A fitted model's guesses for possibly hypothetical materials (not calculations):

Crystal	Method	Remark	Barrier height Φ_Bn [eV]
monolayer MoSe2 on Sc(0001)	ML-r2SCAN+rVV10 with HSE06 band edges	this method failed a lab check	0.71
monolayer arsenene on ZrTe2	ML-r2SCAN+rVV10 with HSE06 band edges	this method failed a lab check	1.35